Within ML-r2SCAN+D3, Si₀.₂₈As₀.₀₇Se₀.₆₅ glass (remark: a learned potential made the glass) is found to have an energy of formation of -0.34 eV per atom.
SiTaLaOxNy glass (Si:Ta:La = 92:5:3, O:N = 94:6) was studied in ML-DFT (r2SCAN) (remark: a learned potential made the glass), where its energy of formation equals -2.80 eV per atom.
Within ML-DFT (r2SCAN), amorphous La45Ga28Sr27 oxide (remark: a learned potential made the glass) is found to have an energy of formation of -3.03 eV per atom.
Sr₀.₅₄Si₀.₃₆In₀.₁O₁.₄₁ glass was studied in ML-DFT (r2SCAN) (remark: a learned potential made the glass), where its energy of formation equals -3.06 eV per atom.
Within ML-r2SCAN+D3, Ge₀.₀₄As₀.₂₆Te₀.₆₁S₀.₀₉ glass (remark: a learned potential made the glass) is found to have an energy of formation of 0.08 eV per atom.
Within ML-DFT (r2SCAN), amorphous Sr54Si43Y3 oxynitride with 37% N (remark: a learned potential made the glass) is found to have an energy of formation of -2.40 eV per atom.
non-crystalline Al0.56Si0.27La0.17O1.64 was studied in ML-DFT (r2SCAN) (remark: a learned potential made the glass), where its energy of formation equals -3.20 eV per atom.
Within ML-DFT (r2SCAN), amorphous Al56Si32La12 oxynitride with 14% N (remark: a learned potential made the glass) is found to have an energy of formation of -2.85 eV per atom.
Si₀.₄₂Ta₀.₂₉Y₀.₁₈Al₀.₁₁O₂ glass was studied in ML-DFT (r2SCAN) (remark: a learned potential made the glass), where its energy of formation equals -3.10 eV per atom.
Within ML-DFT (r2SCAN), SiAlOxNy glass (Si:Al = 91:9, O:N = 68:32) (remark: a learned potential made the glass) is found to have an energy of formation of -2.22 eV per atom.
Sb₀.₁₁Se₀.₁₉S₀.₇ glass was studied in ML-r2SCAN+D3 (remark: a learned potential made the glass), where its energy of formation equals 0.03 eV per atom.
Ga₀.₁₃Ge₀.₂₆As₀.₁₆Se₀.₄₅ glass was studied in ML-r2SCAN+D3 (remark: a learned potential made the glass), where its energy of formation equals -0.20 eV per atom.
amorphous Si72Mg19Ca9 oxide was studied in ML-DFT (r2SCAN) (remark: a learned potential made the glass), where its energy of formation equals -2.95 eV per atom.
Within ML-r2SCAN+D3, As₀.₁₄Sb₀.₁₄Te₀.₂₄Se₀.₄₈ glass (remark: a learned potential made the glass) is found to have an energy of formation of -0.02 eV per atom.
Within ML-r2SCAN+D3, Si₀.₃₅Te₀.₄Se₀.₂₅ glass (remark: a learned potential made the glass) is found to have an energy of formation of -0.13 eV per atom.
Within ML-DFT (r2SCAN), La₀.₄₁Si₀.₂₇Y₀.₁₈Ti₀.₁₄O₁.₇₀₅ glass (remark: a learned potential made the glass) is found to have an energy of formation of -3.47 eV per atom.